Neural-network predictions for materials that may not exist.

When a Mg_{Zn} center in ordered NaMg0.5Zn0.5P (P-6m2) (optimal growth conditions for forming the defect) is calculated with ML-r2SCAN with HSE06 band edges (remark: further charges may be stable), the formation energy ΔE_f with the Fermi level at the center of the bandgap is 0.10 eV.

When P on C's site in AuSi3C4As (P3m1) (in the growth that favours it most) is calculated with ML-r2SCAN with HSE06 band edges (remark: further charges may be stable), the formation energy ΔE_f with the Fermi level at the center of the bandgap is 2.04 eV.

We ran ML-r2SCAN with HSE06 band edges on a F_{O} center in zircon-type YVO4 (optimal growth conditions for forming the defect) (remark: further charges may be stable) and found that its formation energy ΔE_f with the Fermi level at the center of the bandgap is -0.07 eV.

We ran ML-r2SCAN with HSE06 band edges on a Ni_{In} center in silver copper indium sulfide (AgCuIn2S4) (I-42m) (optimal growth conditions for forming the defect) (remark: further charges may be stable) and found that its formation energy ΔE_f with the Fermi level at the center of the bandgap is 0.68 eV.

We ran ML-r2SCAN+rVV10 with HSE06 band edges on a V_{Ti} center in titanium indium telluride (TiInTe3) (Cmc2_1) (optimal growth conditions for forming the defect) (remark: further charges may be stable) and found that its formation energy ΔE_f with the Fermi level at the center of the bandgap is 0.99 eV.

When an In_{Ni} center in ordered NiHf0.5Zr0.5O3 (P4mm) (optimal growth conditions for forming the defect) is calculated with ML-r2SCAN with HSE06 band edges (remark: further charges may be stable), the formation energy ΔE_f with the Fermi level at the center of the bandgap is 0.64 eV.

When F on O's site in BaSi(PO4)2 (C2/m) (in the growth that favours it most) is calculated with ML-r2SCAN with HSE06 band edges (remark: further charges may be stable), the formation energy ΔE_f with the Fermi level at the center of the bandgap is 1.26 eV.

When a Rh_{i} center in ordered In0.125Ga0.875As (F-43m) is calculated with an ML model of the study of a defect (r2SCAN, against HSE06's band edges) (remark: further charges may be stable), the defect formation energy E_f (E_F at midgap, most favorable chemical potentials) is 2.52 eV.

When Si on Al's site in In3AlP4 (P-43m) is calculated with an ML model of the study of a defect (r2SCAN, against HSE06's band edges) (remark: further charges may be stable), the defect formation energy E_f (E_F at midgap, most favorable chemical potentials) is 0.11 eV.

We ran ML-r2SCAN+rVV10 with HSE06 band edges on a F_{S} center in rubidium sulfide (Rb2S) (Fm-3m) (optimal growth conditions for forming the defect) (remark: further charges may be stable) and found that its formation energy ΔE_f with the Fermi level at the center of the bandgap is 0.19 eV.

We ran ML-r2SCAN+rVV10 with HSE06 band edges on a Fe_{In} center in indium arsenide (InAs) (P6_3mc) (optimal growth conditions for forming the defect) (remark: further charges may be stable) and found that its formation energy ΔE_f with the Fermi level at the center of the bandgap is 1.16 eV.

We ran ML-r2SCAN with HSE06 band edges on a Zr_{B} center in Ba3(BO3)As (P6_3/mmc) (optimal growth conditions for forming the defect) (remark: further charges may be stable) and found that its formation energy ΔE_f with the Fermi level at the center of the bandgap is 1.96 eV.